Surrogate-model predictions

| Formula | Functional | Remark | Result |
|---|---|---|---|
| Fm-3m DyH2(110) on Pm-3m HfRu(100) | estimated r²SCAN+rVV10 | - | work of interfacial separation 2.94 J m-2 |
| Ce(111) on Li3PO4(110) (lithiophosphate structure) | estimated r²SCAN+rVV10 | this method failed a lab check: a work of adhesion's change between two substrates | work of separation (WoS) 0.91 J m-2 |
| V3Sb(111) (Pm-3n) covered by Cu(111) (Fm-3m) | estimated r²SCAN+rVV10 | - | work of interfacial separation 3.08 J m-2 |
| Pm-3m ScRh3(111) on R-3m Bi2Te2Se(0001) | estimated r²SCAN+rVV10 | this method failed a lab check: work of separation | work of interfacial separation 1.65 J m-2 |
| CaGeN2(001) (I-42d) covered by Mo2B(001) (I4/mcm) | estimated r²SCAN+rVV10 | this method failed a lab check: work of separation | work of interfacial separation 3.59 J m-2 |
| CaAgAs(10-10) (P-62m) covered by MoGe2(100) (Pnma) | estimated r²SCAN+rVV10 | this method failed a lab check: work of separation | work of interfacial separation 1.9 J m-2 |
| LaZn5(10-10) (P6/mmm) covered by LaH2(111) (Fm-3m) | estimated r²SCAN+rVV10 | - | work of interfacial separation 1.61 J m-2 |
| Sr(0001) (P63/mmc) covered by Hf(10-11) (P63/mmc) | estimated r²SCAN+rVV10 | - | work of interfacial separation 1.68 J m-2 |